Machine-learning estimates for possibly hypothetical materials (not calculations):

Compound	Symmetry	Case	Method	Remark	Transition level above valence band (+1/0) [eV]
Mg2V2O7	P21/c	interstitial H	ML-r2SCAN with HSE06 band edges	further charges may be stable	2.90
Bi2S3	C2/m	Bi on S's site	ML-HSE06	further charges may be stable	1.26
SrGeTeO6	P312	I on Te's site	ML-HSE06	further charges may be stable	1.92
tetragonal O4SrW	P4/nbm	F(O)	ML-r2SCAN with HSE06 band edges	further charges may be stable	3.92
monoclinic PdS5Si2	C2/c	H(i)	ML-HSE06	further charges may be stable	1.64
monoclinic CuLaSTe	P21/c	F(Te)	ML-r2SCAN with HSE06 band edges	further charges may be stable	1.03
hexagonal CuGeLa3Se7	P63	Cl(Se)	ML-DD-RSH-CAM	further charges may be stable	1.94
monoclinic C7H12O6	P21	V(O)	ML-r2SCAN with HSE06 band edges	further charges may be stable	1.42